Hf$_{6}$Pt$_{5}$Au in Immm; ML-DFT-r2SCAN; width of the hyperbolic frequency range 0.00 eV
Ba$_{5}$Zn$_{5}$SnGe$_{19}$ in P2$_{1}$/m; ML-DFT-HSE06; estimated electronic band gap E$_{g}$ with SOC included 0.5 eV
K$_{2}$MoBr$_{5}$Cl in Fmm2; ML-r2SCAN+U+rVV10; spacing of the two lowest conduction bands in the spin channel of the CBM 1.3 eV
C$_{12}$Li$_{32}$ZnF$_{2}$N$_{4}$O$_{4}$ in P$\bar{1}$; ML-r2SCAN+rVV10 shifted to the HSE06 gap; energy at which direct absorption first reaches 10 per micrometre 3.3 eV
RbNbO(SeO$_{4}$)$_{2}$ in Pnma; ML-r2SCAN shifted to the HSE06 gap; static refractive index n(0) 1.8
Y$_{3}$Zn$_{9}$Al$_{3}$Si$_{2}$ in P$\bar{6}$2m; ML-DFT-r2SCAN; elastic constant C$_{11}$ 160 GPa
Cs3Ca3HfTe8 in R-3m; ML-r2SCAN+rVV10; estimated electronic band gap E$_{g}$ with SOC included 0.0 eV
V$_{2}$MnSi$_{2}$ in P4/mbm; ML-DFT-r2SCAN; 700–1350 nm absorption cross section per volume of a sphere in water in the small-particle limit 4.6 μm²/μm³
SrHfWO6 in P312; ML-DFT-r2SCAN; elastic constant C$_{44}$ 39 GPa
Fe$_{2}$Cu$_{5}$Ga in Fmmm; ML-DFT-r2SCAN; elastic constant C$_{66}$ 80 GPa
vanadium pentoxide in P321; ML-r2SCAN + spin-orbit coupling; band gap E$_{g}$ including spin-orbit coupling (r2SCAN) 2.3 eV
InAl2BiSb2 in P-4m2; ML-r2SCAN+rVV10; estimated E$_{g}$^dir (with SOC) 0.4 eV
C$_{17}$H$_{14}$O$_{3}$ in Cmc2$_{1}$; ML-r2SCAN + spin-orbit coupling; conduction-band spin splitting Δ$_{c}$ 0 meV
Sr$_{2}$Ca$_{6}$Rh in Fm$\bar{3}$m; ML-DFT-r2SCAN; unscreened plasma energy of the conduction electrons 3.0 eV
ZnAl$_{2}$O$_{4}$(111) [Fd$\bar{3}$m] on top of BiVO$_{4}$(010) [Pbcn]; ML-r2SCAN+rVV10; shortest interatomic distance across the interface 1.8 Å
BaSrV$_{2}$O$_{7}$ in C2/c; ML-DFT-r2SCAN; electronic polarizability α$_{e}$ 19 Å³ per formula unit
KCaZn$_{10}$ in Pmmm; ML-DFT-r2SCAN; Im ε$_{inter}$ at ħω = 1 eV 28
ScIrPt$_{2}$ in P4/mmm; ML-DFT-PBEsol; electronic DOS g(E$_{F}$) 0.7 per eV per atom
Sc$_{3}$NiPt$_{2}$Zn$_{2}$Ga in Amm2; ML-DFT-r2SCAN; Im ε$_{inter}$ at ħω = 3 eV 13
Sr$_{6}$HoRh(BO$_{3}$)$_{6}$ in P2; ML-DFT-HSE06; normal-incidence reflectance below the band gap 0.08
YbNiGa in Pnma; ML-DFT-r2SCAN; ferromagnetic stabilization energy relative to the lowest competing magnetic order 0 meV per magnetic atom
ZrGeF6 in Fm-3m; ML-DFT-r2SCAN; ΔE(VB1–VB2) 2.30 eV
Tl$_{2}$Cd$_{3}$Br$_{8}$ in C2/m; ML-r2SCAN+rVV10; estimated E$_{g}$^dir (with SOC) 3.3 eV
RbMgGaCl$_{6}$ in P312; ML-r2SCAN+rVV10; ab-plane effective electron mass 0.8 mₑ
CsAgTlBr$_{3}$ in P2$_{1}$/m; ML-r2SCAN+rVV10; energy of formation including the spin-orbit interaction -1.1 eV atom⁻¹
ErAuGe in F$\bar{4}$3m; ML-DFT-r2SCAN; highest infrared-active longitudinal optical mode frequency 172 cm-1
NiTi$_{3}$O$_{6}$ in R$\bar{3}$; ML-r2SCAN+U; Poisson's ratio (μ) 0.31
CaSnGe in P3m1; ML-DFT-r2SCAN; longitudinal wave speed c$_{L}$ 4.2 km/s
Ba$_{2}$Ca(CoO$_{3}$)$_{2}$ in C2/m; ML-DFT-r2SCAN; elastic constant C$_{12}$ 63 GPa
Ag$_{4}$Au$_{4}$Al in P312; ML-DFT-r2SCAN; L* value 92
YPt$_{7}$Sb$_{2}$P$_{2}$ in I4/mmm; ML-DFT-r2SCAN; rms band velocity at the Fermi level 6.2 ×10⁵ m/s
BaTlNiF$_{6}$ in C2; ML-r2SCAN+U and HSE06; sum of IR intensities 1801 km/mol